Surrogate-model predictions

Compound  Space group  Case  Method  Remark  Transition level above valence band (-1/-2) [eV]
cubic Y2O3  Ia-3  complex of substitutional In on the Y site and one Zr atom in place of a host Y atom at nearest-neighbour separation  surrogate HSE06  shallow levels aren't counted  5.5